# Approximate values from a learned model for real and hypothetical materials (not first-principles results)

We ran ML-r²SCAN on AgFe2GaSe4 (I-42m) and found that its hole polaron mass is 1.78 m_e.
When InCu3La4 (P6/mmm) is calculated with ML-r²SCAN, the interband ε2 (3 eV) is 8.8.
We ran ML-r²SCAN on W4NbTa4 (I4/mmm) and found that its rms Fermi velocity is 5.65 ×10⁵ m/s.
When Pnma Sr2Ge(100) covered by P6_3/m AcBr3(11-20) is calculated with ML-r²SCAN+rVV10, the interface dipole is 0.89 eV.